Surrogate-model predictions

estimated r2SCAN+rVV10 run on P4/nmm BaZrN2 (001)/R-3m Sr2NI (0001) stack finished: work of separation = 0.3 J m⁻²